Calculated results with some random noise added

hexagonal gallium(III) nitride, Li–In complex (Li$_\text{i}$–In$_\text{Ga}$)
functional: approximate HSE06
E$_{bind}$ for Fermi energy at the valence band edge (positive if bound): 0.49 eV

ferroelectric orthorhombic hafnia, oxygen divacancy (V$_\text{O}$–V$_\text{O}$)
functional: approximate HSE06
E$_{bind}$ for V$_\text{O}$′ + V$_\text{O}$′ ⇌ (V$_\text{O}$–V$_\text{O}$)′′ (positive if bound): 0.68 eV

4H-silicon carbide (No. 186), H–N complex (H$_\text{i}$–N$_\text{C}$)
functional: approximate HSE06
E$_{bind}$ for neutral pair from neutral constituents (positive if bound): 2.59 eV

diamond-cubic Ge (Fd-3m), interstitial H next to interstitial O
functional: approximate HSE06
E$_{bind}$ for neutral pair from neutral constituents (positive if bound): 1.12 eV

alpha-quartz GeO2 (P3121), vacancy of O next to interstitial H
functional: approximate HSE06
remark: the host may rearrange around H_i(-1)
E$_{bind}$ for V$_\text{O}^{×}$ + H$_\text{i}$′ ⇌ (V$_\text{O}$–H$_\text{i}$)′ (positive if bound): 0.12 eV

zinc-blende InP (F-43m), Be on In's site next to Si on In's site
functional: approximate HSE06
E$_{bind}$ for Be$_\text{In}$′ + Si$_\text{In}^{•}$ ⇌ (Be$_\text{In}$–Si$_\text{In}$)$^{×}$ (positive if bound): 0.05 eV

cubic boron arsenide (No. 216), As–As complex (As$_\text{B}$–As$_\text{B}$)
functional: approximate HSE06
E$_{bind}$ for As$_\text{B}^{•}$ + As$_\text{B}^{••}$ ⇌ (As$_\text{B}$–As$_\text{B}$)$^{•••}$ (positive if bound): -0.86 eV

HfZrO$_4$ (HZO) (No. 7), vacancy–Al complex (V$_\text{O}$–Al$_\text{Hf}$), ordered alloy
functional: approximate HSE06
E$_{bind}$ for Al$_\text{Hf}$′ + V$_\text{O}$′′ ⇌ (Al$_\text{Hf}$–V$_\text{O}$)′′′ (positive if bound): -0.57 eV

tetragonal STO (No. 140), H–Al complex (H$_\text{i}$–Al$_\text{Ti}$)
functional: approximate HSE06
remark: sensitive to the host's soft mode; the perfect host can distort, which the reference lacks
E$_{bind}$ for Fermi energy at the conduction band edge (positive if bound): 0.4 eV

beta-gallium(III) oxide, C–Al complex (C$_\text{O}$–Al$_\text{Ga}$)
functional: approximate HSE06
E$_{bind}$ for neutral pair from neutral constituents (positive if bound): -0.4 eV

alpha-aluminum oxide (No. 167), Zn–La complex (Zn$_\text{Al}$–La$_\text{Al}$)
functional: approximate HSE06
E$_{bind}$ for La$_\text{Al}^{×}$ + Zn$_\text{Al}$′ ⇌ (La$_\text{Al}$–Zn$_\text{Al}$)′ (positive if bound): 0.22 eV

m-zirconium dioxide, N–Hf complex (N$_\text{O}$–Hf$_\text{Zr}$)
functional: approximate HSE06
E$_{bind}$ for Hf$_\text{Zr}^{×}$ + N$_\text{O}^{••••}$ ⇌ (Hf$_\text{Zr}$–N$_\text{O}$)$^{••••}$ (positive if bound): 0.21 eV

c-boron nitride, O–C complex (O$_\text{N}$–C$_\text{B}$)
functional: approximate HSE06
E$_{bind}$ for C$_\text{B}^{•}$ + O$_\text{N}^{•}$ ⇌ (C$_\text{B}$–O$_\text{N}$)$^{••}$ (positive if bound): -1.51 eV

zinc-blende ZnS, vacancy–Ag complex (V$_\text{Zn}$–Ag$_\text{Zn}$)
functional: approximate HSE06
remark: Ag_Zn–v_Zn(+1) can rearrange into a lower defect; the host may rearrange around Ag_Zn–v_Zn(+1); Ag_Zn–v_Zn can rearrange into a lower defect; the host may rearrange around v_Zn(+1)
E$_{bind}$ for Ag$_\text{Zn}^{×}$ + V$_\text{Zn}^{•}$ ⇌ (Ag$_\text{Zn}$–V$_\text{Zn}$)$^{•}$ (positive if bound): 0.75 eV

c-silicon, S–Au complex (S$_\text{Si}$–Au$_\text{Si}$)
functional: approximate HSE06
E$_{bind}$ for Au$_\text{Si}$′ + S$_\text{Si}^{•}$ ⇌ (Au$_\text{Si}$–S$_\text{Si}$)$^{×}$ (positive if bound): 2.24 eV

ZnTe (F-43m), vacancy of Zn next to a vacancy of Zn
functional: approximate HSE06
remark: the host may rearrange around v_Zn–v_Zn(0); v_Zn–v_Zn can rearrange into a lower defect
E$_{bind}$ for V$_\text{Zn}^{×}$ + V$_\text{Zn}^{×}$ ⇌ (V$_\text{Zn}$–V$_\text{Zn}$)$^{×}$ (positive if bound): 0.95 eV

InGaZnO$_4$ (IGZO) (No. 10), vacancy–N complex (V$_\text{In}$–N$_\text{O}$), ordered alloy
functional: approximate HSE06
remark: N_O–v_In(+4) may not be converged; N_O(+5) may not be converged; the host may rearrange around v_In(0)
E$_{bind}$ for Fermi energy at the valence band edge (positive if bound): 5.75 eV

MgO (magnesia) (No. 225), F–B complex (F$_\text{O}$–B$_\text{Mg}$)
functional: approximate HSE06
remark: B_Mg–F_O can rearrange into a lower defect
E$_{bind}$ for B$_\text{Mg}$′ + F$_\text{O}^{•}$ ⇌ (B$_\text{Mg}$–F$_\text{O}$)$^{×}$ (positive if bound): 1.51 eV

cubic Y2O3 (Ia-3), F on O's site next to a vacancy of Y
functional: approximate HSE06
remark: the host may rearrange around F_O–v_Y(+2); the host may rearrange around v_Y(+1)
E$_{bind}$ for F$_\text{O}^{•}$ + V$_\text{Y}^{•}$ ⇌ (F$_\text{O}$–V$_\text{Y}$)$^{••}$ (positive if bound): 0.69 eV

2H-aluminum nitride, N–Ga complex (N$_\text{i}$–Ga$_\text{Al}$)
functional: approximate HSE06
E$_{bind}$ for Ga$_\text{Al}^{×}$ + N$_\text{i}$′ ⇌ (Ga$_\text{Al}$–N$_\text{i}$)′ (positive if bound): -0.47 eV

C (carbon) (No. 227), Sn–Sn complex (Sn$_\text{C}$–Sn$_\text{C}$)
functional: approximate HSE06
remark: Sn_C–Sn_C(0) may not be converged
E$_{bind}$ for Sn$_\text{C}^{×}$ + Sn$_\text{C}^{×}$ ⇌ (Sn$_\text{C}$–Sn$_\text{C}$)$^{×}$ (positive if bound): -4.55 eV

cubic Sc2O3 (Ia-3), N on O's site next to a vacancy of Sc
functional: approximate HSE06
remark: the host may rearrange around v_Sc(+2); a lower state of v_Sc(+2) may be missing
E$_{bind}$ for Fermi level at the host's own trapped hole's level (positive if bound): 3.97 eV

wurtzite ZnO (P63mc), Cl on O's site next to Cl on O's site
functional: approximate HSE06
E$_{bind}$ for neutral pair from neutral constituents (positive if bound): -0.43 eV

α-quartz silicon dioxide, H–Mg complex (H$_\text{i}$–Mg$_\text{Si}$)
functional: approximate HSE06
remark: the host may rearrange around Mg_Si–H_i(+1); the host may rearrange around Mg_Si(0)
E$_{bind}$ for Mg$_\text{Si}^{×}$ + H$_\text{i}^{•}$ ⇌ (Mg$_\text{Si}$–H$_\text{i}$)$^{•}$ (positive if bound): 2.14 eV

beta-silicon nitride (No. 176), Ti–Ge complex (Ti$_\text{Si}$–Ge$_\text{Si}$)
functional: approximate HSE06
remark: Ge_Si–Ti_Si(-3) has rearranged away from the named sites; some electrons of Ge_Si–Ti_Si(-3) may be the host's own
E$_{bind}$ for Ge$_\text{Si}$′′ + Ti$_\text{Si}$′ ⇌ (Ge$_\text{Si}$–Ti$_\text{Si}$)′′′ (positive if bound): -0.91 eV

zinc-blende GaAs (F-43m), Cu on Ga's site next to Mg on Ga's site
functional: approximate HSE06
E$_{bind}$ for Cu$_\text{Ga}$′′ + Mg$_\text{Ga}$′ ⇌ (Cu$_\text{Ga}$–Mg$_\text{Ga}$)′′′ (positive if bound): -0.99 eV

rutile SnO2 (P42/mnm), Sb on Sn's site next to a vacancy of Sn
functional: approximate HSE06
remark: the host may rearrange around Sb_Sn–v_Sn(0); Sb_Sn–v_Sn can rearrange into a lower defect; v_Sn(0) can rearrange into a lower defect; the host may rearrange around v_Sn(0); v_Sn can rearrange into a lower defect
E$_{bind}$ for neutral pair from neutral constituents (positive if bound): 2.36 eV

rhombohedral LaAlO3 (R-3c), Hf on Al's site next to Hf on Al's site
functional: approximate HSE06
E$_{bind}$ for Hf$_\text{Al}^{•}$ + Hf$_\text{Al}^{•}$ ⇌ (Hf$_\text{Al}$–Hf$_\text{Al}$)$^{••}$ (positive if bound): -0.09 eV

zinc-blende CdTe (F-43m), Cl on Te's site next to P on Te's site
functional: approximate HSE06
E$_{bind}$ for Cl$_\text{Te}^{•}$ + P$_\text{Te}$′ ⇌ (Cl$_\text{Te}$–P$_\text{Te}$)$^{×}$ (positive if bound): 0.49 eV